"the Lu-Ni compound LuNi₁₂","ML-estimated hardness","11 GPa"